Machine-learning estimates, not calculations

m-HfO2, As at a site normally held by Hf with the Y-on-Hf substitution as its nearest neighbour by ML-HSE06 -> complex binding energy, As_Hf(-1) + Y_Hf(-1) → As_Hf–Y_Hf(-2) -0.02 eV